Learned estimates of DFT results for real and hypothetical materials

Within ML-r2SCAN+rVV10, non-crystalline Ni$_{61}$Ir$_{25}$Si$_{14}$ (2.604 g/cm3) (remark: a learned potential made the glass) is found to have a Young's modulus (Y) of 187 GPa. Within ML-r2SCAN+rVV10, Ta$_{2}$O$_{5}$-ZnO-In$_{2}$O$_{3}$ glass (molar ratio 39.1:49.6:11.3) (remark: a learned potential made the glass) is found to have a Young's modulus (Y) of 96 GPa. Within ML-r2SCAN+rVV10, Y$_{2}$O$_{3}$-Na$_{2}$O glass (molar ratio 71:29) (remark: a learned potential made the glass) is found to have a Young's modulus (Y) of 84 GPa. Te$_{63}$Si$_{16}$Ge$_{12}$Se$_{9}$ glass was studied in ML-r2SCAN+rVV10 (remark: a learned potential made the glass), where its Young's modulus (Y) equals 18 GPa. Within ML-r2SCAN+rVV10, amorphous B52H18C22N8 at 2.484 g/cm³ (remark: a learned potential made the glass) is found to have a Young's modulus (Y) of 351 GPa. Within ML-r2SCAN+rVV10, HfO$_{2}$-SiO$_{2}$-Nb$_{2}$O$_{5}$-Ta$_{2}$O$_{5}$ glass (molar ratio 65.6:28.6:4.2:1.6) (remark: a learned potential made the glass) is found to have a Young's modulus (Y) of 110 GPa. GeO$_{2}$-ZnO glass (molar ratio 60:40) was studied in ML-r2SCAN+rVV10 (remark: a learned potential made the glass), where its Young's modulus (Y) equals 71 GPa. Within ML-r2SCAN+rVV10, Si$_{0.84}$Al$_{0.16}$O$_{1.78}$N$_{0.09}$ glass (remark: a learned potential made the glass) is found to have a Young's modulus (Y) of 81 GPa. Within ML-r2SCAN+rVV10, amorphous Ta41Sb33Se26 (remark: a learned potential made the glass) is found to have a Young's modulus (Y) of 63 GPa. Within ML-r2SCAN, non-crystalline Mo$_{73}$Nb$_{10}$Al$_{9}$P$_{8}$ (remark: a learned potential made the glass; the modulus is about 15% above a fully relaxed glass's) is found to have a Young's modulus (Y) of 175 GPa. Within ML-r2SCAN+rVV10, P$_{2}$O$_{5}$-TiO$_{2}$-SiO$_{2}$ glass (molar ratio 28.2:48.7:23.1) (remark: a learned potential made the glass) is found to have a Young's modulus (Y) of 66 GPa. Within ML-r2SCAN, amorphous Mo62Ni28P10 (remark: a learned potential made the glass; the modulus is about 15% above a fully relaxed glass's) is found to have a Young's modulus (Y) of 177 GPa. Within ML-r2SCAN+rVV10, Y$_{91}$H$_{9}$ glass (2.610 g/cm3) (remark: a learned potential made the glass) is found to have a Young's modulus (Y) of 57 GPa. amorphous Si66H31N3 at 1.900 g/cm³ was studied in ML-r2SCAN+rVV10 (remark: a learned potential made the glass), where its Young's modulus (Y) equals 62 GPa. Te$_{36}$Si$_{26}$Se$_{21}$Al$_{17}$ glass was studied in ML-r2SCAN+rVV10 (remark: a learned potential made the glass), where its Young's modulus (Y) equals 26 GPa. Within ML-r2SCAN+rVV10, Bi$_{2}$O$_{3}$-doped ZrO$_{2}$ glass (6.4 mol% Bi$_{2}$O$_{3}$) (remark: a learned potential made the glass) is found to have a Young's modulus (Y) of 127 GPa. P$_{61}$Zr$_{24}$Hf$_{15}$ glass was studied in ML-r2SCAN (remark: a learned potential made the glass; the modulus is about 15% above a fully relaxed glass's), where its Young's modulus (Y) equals 114 GPa. Within ML-r2SCAN+rVV10, Si$_{0.6}$Ta$_{0.4}$O$_{1.17}$N$_{0.69}$ glass (remark: a learned potential made the glass) is found to have a Young's modulus (Y) of 119 GPa. Within ML-r2SCAN+rVV10, amorphous La43Al39Ta18 oxide (remark: a learned potential made the glass) is found to have a Young's modulus (Y) of 95 GPa. amorphous Si80La17Zr3 oxynitride with 65% N was studied in ML-r2SCAN+rVV10 (remark: a learned potential made the glass), where its Young's modulus (Y) equals 151 GPa. amorphous Hf82Ti11Ta7 oxide was studied in ML-r2SCAN+rVV10 (remark: a learned potential made the glass), where its Young's modulus (Y) equals 144 GPa. amorphous Si72Zr28 oxide was studied in ML-r2SCAN+rVV10 (remark: a learned potential made the glass), where its Young's modulus (Y) equals 69 GPa. amorphous In56Ga34Zn10 oxide was studied in ML-r2SCAN+rVV10 (remark: a learned potential made the glass), where its Young's modulus (Y) equals 109 GPa. Within ML-r2SCAN+rVV10, amorphous La26Ga7S48Te19 (remark: a learned potential made the glass) is found to have a Young's modulus (Y) of 39 GPa.